Properties predicted by machine learning for possibly hypothetical materials.

[ML-r2SCAN+rVV10 with HSE06 band edges] bcc Mo (111) on hexagonal Al5C3N (0001) (remark: this method failed a lab check): n-type SBH = 0.51 eV
[ML-r2SCAN+rVV10 with HSE06 band edges] CsCl-type PrHg (100) on cubic SrO (100) (remark: this method failed a lab check; 4f levels left out): n-type SBH = 0.53 eV